BaMoO₄ (001) (I4₁/a) on Si (100) (Fd3̄m), fit 2
functional: ML-r²SCAN+rVV10 with HSE06 band edges
VBM of the film relative to the substrate: -4.36 eV

Ca impurity in Mo at T = 500 K
functional: ML-r²SCAN
ΔG_seg at grain boundaries: -1.50 eV

RhV(SeO4)2 [P-3m1], (0001) surface, from the bulk band edges
functional: ML-HSE
ionization potential: 6.81 eV

orthorhombic SbN₂ [Pnna, no. 52], (010) slab, from the bulk band edges
functional: ML-r²SCAN
ionization potential: 4.82 eV

monoclinic Mo₉O₂₆Cl₂ [Cm, no. 8], temperature: 300
functional: ML-r²SCAN
isotope-pure κph at T = 300 K, averaged over directions (BTE, r2SCAN): 3.12 W m⁻¹ K⁻¹

orthorhombic CCl₂ [Pnma, no. 62]
functional: ML-r²SCAN
ε∞ (r2SCAN): 2.77

hexagonal HfCoIn [P6̄2m, no. 189]
functional: ML-r²SCAN
plasma frequency: 2.09 eV

monoclinic Ba₆Sr₂Mg [C2/m, no. 12]
functional: ML-r²SCAN
plasma frequency: 1.49 eV